crystal & symmetry & system & theory & result \\
\hline
MnTa & Pmma, no. 51 & (011) face & ML-r²SCAN & WF 4.06 eV \\
ordered RbZnAs$_{0.5}$P$_{0.5}$ & P-6m2, no. 187 & (0001) face & ML-r²SCAN+rVV10 & ionization potential (IP) 1.21 eV \\
Ga$_9$Ge$_2$Si & P-3m1, no. 164 & - & ML-r²SCAN & bulk modulus K 61 GPa \\
Fe$_9$Mn$_3$Te$_4$ & Amm2, no. 38 & - & ML-r²SCAN & formation energy per atom 0.02 eV per atom \\